Output of a DFT surrogate for known or invented materials (not calculations).

When LiYF4(112) covered by Ag(111) is calculated with ML-r²SCAN+rVV10 with HSE06 band edges, the ΦBn is 4.11 eV.